Crystal, Symmetry, Case, Method, Remark, Result
"amorphous germanium-arsenic-antimony-tellurium (5 at.% Ge, 8 at.% As, 32 at.% Sb and 55 at.% Te)", -, -, ML-HSE06 hybrid DFT, a learned potential made the glass, estimated E_g excluding tail states 1.2 eV
Ta3NbMn4Ir8Sb8, C2, -, ML-r2SCAN meta-GGA, -, estimated bandgap energy 0.2 eV
Ba₂AlTaO₆, "P3̄m1, No. 164", Snᵢ defect, "an ML model of the study of a defect (r²SCAN, against HSE06's band edges, with one trapped carrier's self-interaction removed)", further charges may be stable, "defect formation energy for a midgap Fermi level, minimized over the allowed atomic chemical potentials 4.9 eV"
Pd(111)/monolayer arsenene contact, -, -, ML-r²SCAN+rVV10, -, work of adhesion W_adh for rigid separation 2.0 J/m²
(001)-oriented La₂Sn₂O₇ surface, "P2₁/m, No. 11", -, ML-r²SCAN+rVV10, -, E_vac − E_VBM 6.1 eV
"GaAs/In₀.₄₃₇₅Al₀.₁₂₅Ga₀.₄₃₇₅P heterostructure, coherently strained to (001)-oriented Al₀.₀₆₂₅Ga₀.₉₃₇₅As", -, -, ML-HSE06 + SOC, this method failed a lab check, barrier height for electrons going from GaAs to In₀.₄₃₇₅Al₀.₁₂₅Ga₀.₄₃₇₅P 0.3 eV
Mn₅Sn₇, "I4mm, No. 107", -, ML-r2SCAN meta-GGA, -, shear elastic modulus 32 GPa
ZnO, "P6₃mc, No. 186", Ag_Zn defect, ML-PBE0, further charges may be stable, ε(+1/0) − E_v 0.5 eV
"KTaₓSb₁₋ₓO₃ (x = 0.5)/BaₓSr₁₋ₓTiO₃ (x = 0.5) heterostructure, coherently strained to (001)-oriented La₀.₅Bi₀.₅Al₀.₂₅Sc₀.₇₅O₃", -, -, an ML model of a dielectric-dependent hybrid + SOC, this method failed a lab check, barrier height for holes going from KTa₀.₅Sb₀.₅O₃ to Ba₀.₅Sr₀.₅TiO₃ -0.8 eV
Co₈AgSn₂, "Immm, No. 71", -, ML-r2SCAN meta-GGA, -, enthalpy of formation 0.2 eV per atom
Ag3GeO4, P-1, O vacancy, ML-HSE06 hybrid DFT, further charges may be stable, ε(0/-1) − E_v 1.0 eV
Ba₄CaTiNb₂O₁₂, "P6₃mc, No. 186", -, ML-HSE06 hybrid DFT, -, estimated bandgap energy 4.4 eV
amorphous B48Si44Ge8 oxide, -, -, ML-r2SCAN meta-GGA, a learned potential made the glass, static dielectric constant ε_0 3.7
Ba₂SrSeO₆, "Fm3̄m, No. 225", -, ML-r2SCAN meta-GGA, -, effective mass of holes 2.9 m_0
β-Al1.25In0.5Ga0.25O3/β-Al0.5Ga1.5O3 on β-In0.25Ga1.75O3(−201), -, -, an ML model of a dielectric-dependent hybrid + SOC, this method failed a lab check, barrier height for holes going from β-Al₁.₂₅In₀.₅Ga₀.₂₅O₃ to β-Al₀.₅Ga₁.₅O₃ 0.0 eV
La₂MgCdS₅, "Cmc2₁, No. 36", La_Cd defect, ML-r²SCAN+rVV10 with HSE06 band edges, further charges may be stable, ε(+1/0) − E_v 2.3 eV
Ta, Im-3m, dilute Fe solute, ML-r2SCAN meta-GGA, -, solution energy relative to the elemental solute 0.4 eV
La3Au4Al7, C2/m, -, ML-r2SCAN meta-GGA, -, ħω_p 3.2 eV
(112̄0)-oriented Y₆PtCu₂₃Zn₆ surface, "P3m1, No. 156", -, ML-DFT (PBEsol), -, surface energy γ 1.6 J/m²
LiCu₅AgBe₃, "P4mm, No. 99", -, ML-r2SCAN meta-GGA, -, enthalpy of formation 0.0 eV per atom
(512̄)-oriented LiInCdSe₃ surface, "Cm, No. 8", -, ML-r²SCAN+rVV10, -, surface energy γ 0.5 J/m²
MgTlZn₄P₂RhCl₈, "P2₁, No. 4", -, ML-r²SCAN+rVV10, -, effective mass of electrons 2.2 m_0
rhombohedral RbPrSe₂(101̄1)/orthorhombic Sr₂Ta₂O₇(010), -, -, ML-r²SCAN+rVV10 with HSE06 band edges, 4f levels left out, barrier height for holes going from RbPrSe₂ to Sr₂Ta₂O₇ 2.4 eV
a-La₂₁.₆Ta₁₀.₈Mg₄.₈O₅₉.₆N₃.₁, -, -, ML-r2SCAN meta-GGA, a learned potential made the glass, static dielectric constant ε_0 23